Rough figures, taken from calculations and perturbed at random.

The approximate r²SCAN ΔE for impurity transfer (bulk Si → bulk Si0.5Ge0.5) for F in an interfacial interstitial site of the Si0.5Ge0.5/Si(110) heterostructure (areal density 1.19 × 10¹⁴ cm⁻²) (remark: the alloy is an ordered stand-in) is about 0.02 eV.
Within the approximate r2SCAN+rVV10 with HSE06 band edges approximation, the CBO (film relative to the substrate) for the Cu2O(110)/cubic GeTe(110) heterojunction takes the value 0.63 eV.
For reference, the approximate r2SCAN+rVV10 with HSE06 band edges VBO (film relative to the substrate) for the BaPdS2(110)/cubic C(110) heterojunction is about 1.09 eV.
The E_m (3D) for Mn migration by the interstitial mechanism in GaP (F-43m, zinc-blende, charge 0, unpaired electrons: 3), according to approximate HSE06, is about 0.59 eV.
If approximate HSE06 is used for Hf on Zr's site next to Mg on Zr's site in monoclinic ZrO2 (P21/c), the resulting binding energy (energy released on pairing) for neutral defects is about -0.20 eV.
In approximate r2SCAN (VASP, unrelaxed, k points: 3), the segregation energy relative to the bulk associated with As substituting for Si in plane 4 (site 6, 4 Si neighbors) at the a-Ti0.50Si0.50/Si interface, wide sample 6 is about -0.50 eV.
For the BaS3(101)/Cs2S3(110) heterojunction, the approximate r2SCAN+rVV10 with HSE06 band edges VBO (film relative to the substrate) is -1.86 eV.
For reference, the approximate HSE06 with spin–orbit coupling CBO (second layer relative to the first layer) for the In0.375Al0.25Ga0.375As0.875Sb0.125–In0.4375Ga0.5625As0.6875Sb0.3125 heterointerface, (001) orientation, at the in-plane lattice constant of InP is about 0.05 eV.
The metastable E_CBM - E(2−/−) obtained with approximate HSE06 for C on N's site next to interstitial F in wurtzite GaN (P63mc) (remark: C_N–F_i can rearrange into a lower defect) is 2.33 eV.
Applied to the Ga0.375Al0.625Sb–InSb0.125As0.875 heterointerface, (001) orientation, at the in-plane lattice constant of GaAs0.125Sb0.875, approximate HSE06 with spin–orbit coupling gives the CBO (second layer relative to the first layer) as about -1.26 eV.
Density functional theory with approximate HSE06 puts the binding energy (energy released on pairing) for neutral defects for the Zn_i–Mg_Zn complex in wurtzite ZnO (remark: Mg_Zn–Zn_i(+2) has rearranged away from the named sites) at 0.1 eV.
The approximate r2SCAN+rVV10 with HSE06 band edges value of the CBO (top layer relative to the bottom layer) for a PtSeS/MoTeS heterobilayer is -0.09 eV.
